# Machine-learning estimates for possibly hypothetical materials (not calculations)

Sb$_{0.16}$Se$_{0.28}$S$_{0.56}$ glass; ML-r2SCAN+rVV10 (remark: a learned potential made the glass); energy of formation from the elements 0.02 eV per atom